AlZnGd [P63/mmc] by ML-r2SCAN meta-GGA -> permittivity at 633 nm (ε1) -1.4
Rh5VTa2 [Pbam] by ML-r2SCAN meta-GGA -> permittivity at 633 nm (ε1) 12.0
In3Mo4Sc2C3 [C2/c] by ML-r2SCAN meta-GGA -> permittivity at 633 nm (ε1) 5.7
GaPt2Ag2 [Fdd2] by ML-r2SCAN meta-GGA -> permittivity at 633 nm (ε1) -6.0
Sr3La8Mg9Rh4 [P-3] by ML-r2SCAN meta-GGA -> permittivity at 633 nm (ε1) -6.7
Ba2IrO4 [I41/acd] by ML-r2SCAN meta-GGA -> permittivity at 633 nm (ε1) 5.8
Al2ZnSbAu4 [Pnma] by ML-r2SCAN meta-GGA -> permittivity at 633 nm (ε1) -14.9
AlAu2Sr2 [Fdd2] by ML-r2SCAN meta-GGA -> permittivity at 633 nm (ε1) -10.4
AuIr3Tc6Cr3K2 [P4/mmm] by ML-r2SCAN meta-GGA -> permittivity at 633 nm (ε1) 6.4
Ga2Rh5Sc [Cmm2] by ML-r2SCAN meta-GGA -> permittivity at 633 nm (ε1) -3.6
PdIrSb [P21/c] by ML-r2SCAN meta-GGA -> permittivity at 633 nm (ε1) 1.5
AlPd9V2 [P4/mmm] by ML-r2SCAN meta-GGA -> permittivity at 633 nm (ε1) -6.0
NbTiCAs [P-6m2] by ML-r2SCAN meta-GGA -> permittivity at 633 nm (ε1) 1.9
Pt4Ni [I4/m] by ML-r2SCAN meta-GGA -> permittivity at 633 nm (ε1) -20.2
AlV6S8 [R-3] by ML-r2SCAN meta-GGA -> permittivity at 633 nm (ε1) 11.1
Pt2CuAg6 [C2/m] by ML-r2SCAN meta-GGA -> permittivity at 633 nm (ε1) -9.0
Y2LaSi4 [Immm] by ML-r2SCAN meta-GGA -> permittivity at 633 nm (ε1) -0.5
Ni2Pt5Zn2 [C2/m] by ML-r2SCAN meta-GGA -> permittivity at 633 nm (ε1) -11.3
LaPt2Ir7 [I4/mmm] by ML-r2SCAN meta-GGA -> permittivity at 633 nm (ε1) -14.4
Rh6Os9Mo5 [Ia-3d] by ML-r2SCAN meta-GGA -> permittivity at 633 nm (ε1) -10.1
CaBrPtGa [Amm2] by ML-r2SCAN meta-GGA -> permittivity at 633 nm (ε1) 3.2
Pt6FeTm [P4/mmm] by ML-r2SCAN meta-GGA -> permittivity at 633 nm (ε1) 3.9
Cu3Ga2In9Zn2Y4 [P222] by ML-r2SCAN meta-GGA -> permittivity at 633 nm (ε1) -6.7
PtCaAs [P-62m] by ML-r2SCAN meta-GGA -> permittivity at 633 nm (ε1) 6.5
NiFeTi2 [Fm-3m] by ML-r2SCAN meta-GGA -> permittivity at 633 nm (ε1) 3.6
Sr2Pt3ZnSi4 [P-4m2] by ML-r2SCAN meta-GGA -> permittivity at 633 nm (ε1) -6.8
SnAl5CaBa4 [P-6m2] by ML-r2SCAN meta-GGA -> permittivity at 633 nm (ε1) 1.7
ordered Hf0.5Ti0.5Ru [P4/mmm] by ML-r2SCAN meta-GGA -> permittivity at 633 nm (ε1) 16.9
Ca4Zn2GaAl [Amm2] by ML-r2SCAN meta-GGA -> permittivity at 633 nm (ε1) -9.0
Bi3TeS6 [P21/m] by ML-r2SCAN meta-GGA -> permittivity at 633 nm (ε1) 14.5
Sc6CSe5 [C2/m] by ML-r2SCAN meta-GGA -> permittivity at 633 nm (ε1) 2.1
NbMgTi2 [Cmmm] by ML-r2SCAN meta-GGA -> permittivity at 633 nm (ε1) -5.8